Surrogate-model predictions

Compound; Symmetry; Case; Method; Remark; Result
polar orthorhombic HfO2; Pca21; 1NN complex of Si occupying one Hf site with one Ni atom in an interstitial position; estimated HSE06; -; energy released by the reaction Si_Hf(+1) + Ni_i(+3) → Si_Hf–Ni_i(+4) 1.56 eV
monoclinic ZrO2; -; nearest-neighbor pair of a V_Zr vacancy and Cu at a Zr site; estimated HSE06; -; binding energy of the -2 complex 1.19 eV
HfSiO4; I41/amd; first-neighbour pair formed by the La-on-Si substitution and the As-on-Si substitution; ML-predicted HSE06; -; fixed-charge binding energy (q = 0) 0.47 eV
InGaZnO4; P2/m; complex of Ge replacing an In atom and a Ga interstitial, an ordered alloy; ML-HSE06; -; fixed-charge binding energy (q = +1) 0.31 eV
cuprite Cu2O; -; Si atom at an interstitial site in charge state 0; ML-estimated HSE06; -; rate-limiting migration barrier 0.7 eV
w-AlN; -; extra, interstitial Na atom beside Si replacing an Al atom; estimated HSE06; shallow levels aren't counted; transition level above valence band (+2/0) 4.53 eV
wurtzite ZnO; -; carbon substituting for oxygen paired with substitutional germanium on the zinc sublattice; ML-estimated HSE06; shallow levels aren't counted; position of the +1/0 level above the VBM 2.3 eV
Si2N2O; Cmc21; Ga occupying one N site with Ta on the Si sublattice as its nearest neighbour; ML-predicted HSE06; -; binding energy of the pair in charge state -1 2.33 eV
diamond cubic Si; Fd-3m; single Na interstitial paired with the P-on-Si substitution at nearest-neighbour distance; ML-predicted HSE06; -; fixed-charge binding energy (q = +2) -0.54 eV
Hf0.5Zr0.5O2 in hafnia's polar orthorhombic form, with Hf and Zr in alternate (001) planes; -; P in place of one O atom next to a Sc_Zr substitution; surrogate HSE06; -; binding energy in the neutral charge state 2.55 eV
hexagonal La2O3; P-3m1; aluminum replacing a lanthanum atom paired with gallium on the oxygen site; ML-HSE06; shallow levels aren't counted; transition level above valence band (-1/-2) 4.27 eV
4H-SiC; -; complex of strontium incorporated on the silicon sublattice and vanadium incorporated on the silicon sublattice; estimated HSE06; shallow levels aren't counted; (2-/3-) triple acceptor level above the valence band 3.12 eV
Ge; -; +1 state of Pd interstitial, diamond-cubic; ML-estimated HSE06; -; rate-limiting migration barrier 0.15 eV
GaAs; -; complex of vanadium at an interstitial site and a C substitutional on As; surrogate HSE; -; pair binding energy for neutral pair from neutral constituents (positive means attraction) 1.7 eV
BN; F-43m; Li on B's site next to Se on N's site; ML-predicted HSE06; -; binding energy of the neutral pair 6.69 eV
quartz-type GeO2; -; interstitial W atoms in charge state +6; estimated r2SCAN; -; diffusion barrier 1.71 eV